Estimated by a model fitted to DFT

compound  space group  system  functional  migration barrier [eV]
OZn  -  diffusion of Zn-site K via Zn vacancies, q = -3  ML-predicted DFT-r2SCAN  1.51
AlN  -  $\mathrm{As_{i}}$ migration, q = +1  surrogate DFT-HSE06  1.15
SZn  F-43m  diffusion of Zn-site Hf via Zn vacancies, zinc-blende, q = 0  ML-estimated DFT-HSE06  1.6
In$_2$O$_3$  Ia-3  diffusion of In-site Ga via In vacancies, bixbyite, q = -3  surrogate DFT-HSE06  2.09
Si2N2O  Cmc21  Ta migration by the interstitial mechanism, orthorhombic, charge 0  ML-estimated DFT-r2SCAN  0.98
InP  -  diffusion of In-site Sr via In vacancies, q = -4  surrogate DFT-r2SCAN  2.01
CdTe  F-43m  B migration by the interstitial mechanism, zinc-blende, charge -1  ML-estimated DFT-r2SCAN  0.76
GeO$_2$  P3$_1$21  $\mathrm{Ag_{i}}$ migration, α-quartz, q = 0  ML-predicted DFT-HSE06  0.18
GaP  F-43m  Nb migration by the vacancy mechanism, zinc-blende, on Ga's site, paired with a vacancy of Ga, charge -1  ML-estimated DFT-r2SCAN  2.21
C  Fd-3m  $\mathrm{Mo_{i}}$ migration, diamond-cubic, q = +1  estimated DFT-r2SCAN  2.99
La$_2$O$_3$  P-3m1  $\mathrm{P_{i}}$ migration, hexagonal, q = +1  ML-estimated DFT-HSE06  1.17
O$_4$SiZr  I4$_1$/amd  $\mathrm{Sn_{i}}$ migration, zircon-type, q = 0  ML-estimated DFT-r2SCAN  0.38
NiSi  Pnma  H migration by the interstitial mechanism, orthorhombic  estimated DFT-r2SCAN  0.5
InGaAs2  P-4m2  Li migration by the interstitial mechanism, ordered zinc-blende, charge +1  ML-predicted DFT-r2SCAN  0.47
CSi  P6$_3$mc  $\mathrm{Cu_{i}}$ migration, 4H, q = 0  ML-predicted DFT-HSE06  1.16
O$_3$Sc$_2$  Ia-3  diffusion of O-site Se via O vacancies, bixbyite, q = 0  ML-predicted DFT-r2SCAN  3.13